These calculated values have been blurred a little, so none is exact

crystal, symmetry, system, functional, remark, result
monoclinic HfO2, P21/c, C on O's site next to S on O's site, approximate HSE06, a level of C_O–S_O may be missing, (0/2-) thermodynamic transition level above the valence band edge 3.62 eV
ZB GaAs, -, arsenic–gallium divacancy (VAs–VGa), approximate HSE06, v_As can rearrange into a lower defect; v_Ga can rearrange into a lower defect, complex binding energy for neutral pair from neutral constituents (energy cost of separating the pair) 2.97 eV
hexagonal La2O3, P-3m1, Ge on La's site next to Ge on La's site, approximate HSE06, the host may rearrange around Ge_La–Ge_La(+3), complex binding energy for Ge_{La}^{•} + Ge_{La}^{•} + h⁺ -> (Ge_{La}–Ge_{La})^{•••} (energy cost of separating the pair) 0.67 eV
wurtzite AlN, -, carbon–zinc defect pair (CN–ZnAl), approximate HSE06, -, complex binding energy for C_{N}′ + Zn_{Al}′ -> (C_{N}–Zn_{Al})′′ (energy cost of separating the pair) -0.48 eV